Task: estimate the ML-r²SCAN with HSE06 band edges result for a Mg monovacancy (v_Mg) in Mg₃VO₄ in I4/mmm, tetragonal (remark: further charges may be stable).
Answer: transition level ε(0/−1) measured from the VBM 0.7 eV

Q: What does ML-DD-RSH-CAM give for O incorporated on the S sublattice (OS) in BaS₇ in C2, monoclinic (remark: further charges may be stable)?
A: The transition level ε(0/−1) measured from the VBM is 2.0 eV.

Q: What does ML-r²SCAN with HSE06 band edges give for Br on O's site in MgZn7O8 in P3m1 (remark: further charges may be stable)?
A: The transition level ε(0/−1) measured from the VBM is 3.3 eV.

Q: What does ML-r²SCAN with HSE06 band edges give for N on O's site in BaSr4Au2O8 in I4/mmm (remark: further charges may be stable)?
A: The transition level ε(0/−1) measured from the VBM is 2.2 eV.